# Predictions of a model fitted to DFT for real and hypothetical materials (not calculations)

compound	method	remark	result
amorphous Si54Al31Sc9Ti6 oxide	ML-r2SCAN	a learned potential made the glass	estimated electronic gap counting tail states 3.4 eV
a-Sb-Se-Te-Si-Ge (21 at.% Se, 21 at.% Te, 18 at.% Si and 17 at.% Ge, balance Sb)	ML-HSE06	a learned potential made the glass	estimated energy gap excluding band tails 1.5 eV
a-La22.6Si15.2Y1.2O50.6N10.4	ML-r2SCAN	a learned potential made the glass	estimated electronic gap counting tail states 3.4 eV
a-Sb-Si-Te-As (24 at.% Si, 15 at.% Te and 8 at.% As, balance Sb)	ML-r2SCAN+D3	a learned potential made the glass	estimated energy gap excluding band tails 1.1 eV
a-Te-Ge-Si (28 at.% Ge and 24 at.% Si, balance Te)	ML-HSE06	a learned potential made the glass	estimated energy gap excluding band tails 1.5 eV
a-S-Sb-As (42 at.% Sb and 7 at.% As, balance S)	ML-r2SCAN+D3	a learned potential made the glass	estimated energy gap excluding band tails 1.6 eV
a-Ge16.6Al12.9Y10.9O41.1N18.5	ML-HSE06	a learned potential made the glass	estimated electronic gap counting tail states 3.9 eV
a-Te-Ga-Sb-Se (19 at.% Ga, 9 at.% Sb and 7 at.% Se, balance Te)	ML-HSE06	a learned potential made the glass	estimated energy gap excluding band tails 1.3 eV
a-Si27.5Sr10.2O56.7N5.6	ML-HSE06	a learned potential made the glass	estimated electronic gap counting tail states 4.7 eV
amorphous Si55Sr24Ta11Ti10 oxynitride with 23% N	ML-HSE06	a learned potential made the glass	estimated electronic gap counting tail states 3.6 eV
amorphous silicon lanthanum titanium oxide (Si0.53La0.4Ti0.07O1.8)	ML-HSE06	a learned potential made the glass	estimated electronic gap counting tail states 5.1 eV
a-Se-Sb-As-Si (13 at.% Sb, 11 at.% As and 4 at.% Si, balance Se)	ML-r2SCAN+D3	a learned potential made the glass	estimated energy gap excluding band tails 1.4 eV
a-Te-Sb-Ge (29 at.% Sb and 8 at.% Ge, balance Te)	ML-HSE06	a learned potential made the glass	estimated energy gap excluding band tails 1.2 eV
a-Te-Ge-Sb (18 at.% Ge and 6 at.% Sb, balance Te)	ML-r2SCAN+D3	a learned potential made the glass	estimated energy gap excluding band tails 0.9 eV
amorphous aluminum tantalum silicon oxide (Al0.73Ta0.16Si0.11O1.715)	ML-HSE06	a learned potential made the glass	estimated electronic gap counting tail states 5.2 eV
a-Se-Te-Ga-Si (16 at.% Te, 10 at.% Ga and 9 at.% Si, balance Se)	ML-r2SCAN+D3	a learned potential made the glass	estimated energy gap excluding band tails 1.3 eV
amorphous Ge20Sb12Te68	ML-HSE06	a learned potential made the glass	estimated energy gap excluding band tails 1.2 eV
a-Si33.5La4.1O40.5N21.8	ML-r2SCAN	a learned potential made the glass	estimated electronic gap counting tail states 3.3 eV
amorphous As60Ti40 oxide	ML-HSE06	a learned potential made the glass	estimated electronic gap counting tail states 4.2 eV
a-Si24.8Ta8Sc3.6O40.7N22.9	ML-r2SCAN	a learned potential made the glass	estimated electronic gap counting tail states 2.6 eV
a-Te-S-Ge-Si (31 at.% S, 10 at.% Ge and 6 at.% Si, balance Te)	ML-r2SCAN+D3	a learned potential made the glass	estimated energy gap excluding band tails 1.2 eV
amorphous Si78Ta22 oxynitride with 39% N	ML-HSE06	a learned potential made the glass	estimated electronic gap counting tail states 3.3 eV
a-Se-Te-Ge-Si (18 at.% Te, 12 at.% Ge and 12 at.% Si, balance Se)	ML-r2SCAN+D3	a learned potential made the glass	estimated energy gap excluding band tails 1.6 eV
a-Te-S-Sb-Sc (18 at.% S, 16 at.% Sb and 14 at.% Sc, balance Te)	ML-HSE06	a learned potential made the glass	estimated energy gap excluding band tails 1.5 eV
amorphous Si32As15Se53	ML-HSE06	a learned potential made the glass	estimated energy gap excluding band tails 2.6 eV
a-Te-Ge-Sb (33 at.% Ge and 17 at.% Sb, balance Te)	ML-HSE06	a learned potential made the glass	estimated energy gap excluding band tails 1.2 eV
amorphous Ga85Ti8Mg7 oxynitride with 8% N	ML-HSE06	a learned potential made the glass	estimated electronic gap counting tail states 3.8 eV
a-Se-Ge (41 at.% Ge, balance Se)	ML-HSE06	a learned potential made the glass	estimated energy gap excluding band tails 2.1 eV
amorphous tantalum silicon aluminum scandium oxide (Ta0.44Si0.25Al0.19Sc0.12O2.065)	ML-r2SCAN	a learned potential made the glass	estimated electronic gap counting tail states 3.8 eV
a-S-Ge-Si (30 at.% Ge and 7 at.% Si, balance S)	ML-r2SCAN+D3	a learned potential made the glass	estimated energy gap excluding band tails 2.3 eV
amorphous strontium silicon scandium oxide (Sr0.67Si0.25Sc0.08O1.29)	ML-HSE06	a learned potential made the glass	estimated electronic gap counting tail states 4.6 eV
amorphous Si63Sc37 oxide	ML-r2SCAN	a learned potential made the glass	estimated electronic gap counting tail states 4.3 eV